Values estimated by a neural network for real and hypothetical materials (not first-principles results).

ML-r2SCANh, of the electrons alone, at long wavelengths run on Ba2AgBiTc4O12 in P21 finished: n_max − n_min = 0.205
ML-HSE06 run on Cd₄HgLi₃S₅TbTe₃ in R-3, no. 148 finished: n_max − n_min = 0.092
ML-HSE06 run on Ba6Te2Se3S in C2/m finished: n_max − n_min = 0.007
ML-HSE06 run on BaCa₂N₂ in P-3m1, no. 164 finished: n_max − n_min = 0.070